Crystal & Symmetry & Theory & ε″ (interband, 5 eV) \\
\hline
La9Sm7Cu7Ge17 & P3m1 & ML-r2SCAN meta-GGA & 9.4 \\
tetragonal La$_{3}$Ti$_{2}$Mn$_{2}$Al$_{5}$Co$_{10}$ & P$\bar{4}$2m & ML-r2SCAN meta-GGA & 7.75 \\
TbIr4Al9Si6 & P42/nmc & ML-r2SCAN meta-GGA & 12.8 \\
orthorhombic scandium silver silicide ScAgSi & Pnma & ML-r2SCAN meta-GGA & 8.40 \\
Fe3Cu21Pd16 & P-3m1 & ML-r2SCAN meta-GGA & 5.34 \\
tetragonal Ba$_{4}$LaMg$_{5}$ intermetallic & P4/mmm & ML-r2SCAN meta-GGA & 2.27 \\
rhombohedral Ba$_{14}$Mg$_{3}$Al$_{2}$Ir$_{5}$ intermetallic & R$\bar{3}$m & ML-r2SCAN meta-GGA & 3.08 \\
orthorhombic Ba$_{2}$Zn$_{5}$In intermetallic & Cmcm & ML-r2SCAN meta-GGA & 4.17 \\
tetragonal LaIr$_{4}$Mn$_{6}$ intermetallic & I$\bar{4}$2m & ML-r2SCAN meta-GGA & 9.1 \\
monoclinic barium gallium chloride Ba$_{2}$GaCl & P2$_{1}$/m & ML-r2SCAN+rVV10 & 3.58 \\
orthorhombic Ta$_{8}$MnTcW$_{5}$ intermetallic & Cmmm & ML-r2SCAN meta-GGA & 17.7 \\
monoclinic LaAu$_{8}$Zn$_{2}$ intermetallic & C2/m & ML-r2SCAN meta-GGA & 5.92 \\
hexagonal barium gallium silicide Ba$_{5}$Ga$_{5}$Si & P$\bar{6}$m2 & ML-r2SCAN meta-GGA & 4.70 \\
cubic MgCaFe$_{2}$ intermetallic & Fm$\bar{3}$m & ML-r2SCAN meta-GGA & 3.84 \\
rhombohedral copper silver sulfide CuAg$_{4}$S$_{2}$ & R$\bar{3}$m & ML-r2SCAN meta-GGA & 7.02 \\
tetragonal Ta$_{4}$NbGeB$_{2}$ & I4/mcm & ML-r2SCAN meta-GGA & 12.2 \\
orthorhombic Ca$_{2}$Y$_{3}$BePd$_{4}$ intermetallic & Pmmm & ML-r2SCAN meta-GGA & 5.52 \\
hexagonal La$_{5}$In$_{9}$Si$_{2}$AgPd$_{2}$ & P6$_{3}$mc & ML-r2SCAN meta-GGA & 6.98 \\
tetragonal MgHfAl$_{2}$ intermetallic & P4mm & ML-r2SCAN meta-GGA & 8.7 \\
rhombohedral Ag$_{3}$Sb$_{3}$RuS$_{12}$ & R$\bar{3}$ & ML-r2SCAN+rVV10 & 9.0 \\
Sr2La4Ga3N2 & R-3m & ML-r2SCAN+rVV10 & 6.18 \\
triclinic Sn$_{3}$O$_{5}$Te & P$\bar{1}$ & ML-r2SCAN meta-GGA & 5.18 \\
orthorhombic NbPmPdIr intermetallic & Pmmm & ML-r2SCAN meta-GGA & 11.2 \\
monoclinic CuAs$_{8}$Zn$_{2}$ & C2/m & ML-r2SCAN meta-GGA & 10.7 \\